The numbers that follow are not calculations or measurements: all are machine-learned estimates of what the specified method would give. Some random noise has been added.

Estimated r2SCAN | the Co_i defect at the plane of contact between Pt5Ga3 and Si(001) (remark: an idealized interface) | bulk-to-interface transfer energy (dopant energy at the best interface site minus that in the semiconductor) | -1.42 eV
The estimated r2SCAN number for the solute segregation energy (energy with the dopant at its preferred interface site less that with it in the semiconductor) of a substitutional P atom located at the Si(110)/Zn boundary (remark: an idealized interface) is -1.2 eV.
In the case of TiAl(101)/orthorhombic perovskite-type CaZrO3(001) with 9.8 atoms/nm² of C between film and substrate (remark: not checked against measurements), the impurity-modified work of separation from estimated r2SCAN is 1.1 J/m².
Property: defect-pair binding energy; system: a pair of adjacent defects in zinc-blende ZnTe comprising the Sc-on-Zn substitution and the H interstitial (remark: all defects neutral); estimated HSE06 value: 1.44 eV.
Note that the estimated r2SCAN+rVV10 work of separation (relaxed separated slabs minus the joined interface, per unit area, with the impurity on its preferred side) for the Au(001)/C-ended tungsten carbide-type WC(0001) stack with 0.82 ML of F between the layers (remark: this method has passed no lab check, and failed one on pairs that react) is about 0.4 J/m².
For reference, the estimated r2SCAN bulk-to-interface segregation energy for the amorphous Ti0.8Si0.2O2/SiGe(001) heterointerface hosting interstitial Zn (remark: an idealized interface; a learned potential made the glass) is -2.3 eV.
The estimated HSE06 sequential binding energy (energy with which the preformed neutral cluster holds one further neutral interstitial) for silicon containing Fe at an interstitial site attached to the vacancy-centred C3V cluster is 2.8 eV.
At the estimated r2SCAN level, the segregation energy per atom (most stable interface position minus a position inside the semiconductor) for an interface between Hf3Si2 (U3Si2 type) and Si(001) containing a single vanadium interstitial (remark: an idealized interface) is about -2.5 eV.
